Estimates from a network trained on simulations (not first-principles results).

| Formula | Space group | Method | Remark | Predicted band-gap energy [eV] |
|---|---|---|---|---|
| Er2Ge2O7 | Cm | ML-hybrid DFT (HSE06) | 4f levels left out | 5.5 |
| K13Cu15Te14 | P3 | ML-hybrid DFT (HSE06) | - | 1.5 |
| Cu8Bi3SO19F | Pm, No. 6 | ML-hybrid DFT (HSE06) | - | 1.8 |
| SrCaFeCoSO3 | P-1 | ML-HSEsol | - | 2.5 |
| Sr2LuCu2PO8 | P4/mmm, No. 123 | ML-hybrid DFT (HSE06) | - | 2.4 |
| Ga7Al8PbIn16 | P1, No. 1 | ML-HSEsol | - | 0.0 |
| CrCuGe3O10 | P21/c | ML-GW (G0W0@r²SCAN) | - | 2.1 |
| Ca4ZrN4 | P-43m, No. 215 | an ML model of an optimally tuned hybrid with spin-orbit coupling | - | 2.8 |
| Mn2Cd3Cu3O9 | Ama2, No. 40 | ML-hybrid DFT (HSE06) | - | 2.2 |
| C5H6ClN3O | Pnma, No. 62 | ML-hybrid DFT (HSE06) | - | 4.0 |
| Cr2In6Mo3As9 | Pnma, No. 62 | ML-hybrid DFT (HSE06) | - | 0.0 |
| Dy15AsO24 | R3 | ML-hybrid DFT (HSE06) | 4f levels left out | 4.4 |
| RbKHf4Sb4ON | P4/mmm, No. 123 | ML-hybrid DFT (HSE06) | - | 0.0 |
| Pt35SnS36 | P31c, No. 159 | ML-GW (G0W0@r²SCAN) | - | 0.9 |
| C10H11CoBO8 | P21 | ML-hybrid DFT (HSE06) | - | 3.8 |
| ZnAl2SnO5 | I4mm, No. 107 | ML-hybrid DFT (HSE06) | - | 3.0 |